These calculated values have been blurred a little, so none is exact.

For As_Si at the a-Ti0.50Si0.50/Si interface (wide sample 5, layer 1, site 7, nearest neighbors: 1 Ti, 3 Si), the electron Schottky barrier shift ΔφBn at the approximate HSE06 (VASP, unrelaxed) level of theory is 0.00 eV.
Note that the approximate HSE06+SOC electron Schottky barrier shift ΔφBn for the Sb-doped a-Mo0.33Si0.67/Si contact (sample 2, dopant on Si site 4 in plane 3, with 4 Si neighbors) is about -0.5 eV.
Modelling S_Si at the a-Ti0.62Si0.38/Si contact (sample 2, plane 1, site 1, neighbours: 2 Ti, 5 Si) with approximate HSE06+SOC, one finds that the electron Schottky barrier shift ΔφBn is 0.07 eV.
Using approximate r²SCAN (VASP, relaxed, force limit: 0.01), we find that the electron Schottky barrier shift ΔφBn for substitutional Se on Si site 1 (2 Ge and 2 Si neighbors) in layer 5 of the a-Ti0.50(Si,Ge)0.50/Si0.5Ge0.5 interface (sample 2) is -0.46 eV.
Based on approximate r²SCAN (VASP, relaxed), the electron Schottky barrier shift ΔφBn for As_Si at the a-Pt0.50Si0.50/Si contact (sample 2, plane 1, site 1, neighbours: 2 Pt, 2 Si) is estimated at about -0.10 eV.
Note that the approximate r²SCAN (Ansatz, on VASP's structure) electron Schottky barrier shift ΔφBn for S_Si at the a-Ti0.50Si0.50/Si contact (sample 11, plane 2, site 3, neighbours: 3 Ti, 3 Si) is about -0.1 eV.
The predicted electron Schottky barrier shift ΔφBn for the Ga-doped a-Zr0.50Si0.50/Si contact (sample 3, dopant on Si site 1 in plane 3, with 4 Si neighbors), using approximate HSE06 (VASP, unrelaxed), is about 0.7 eV.
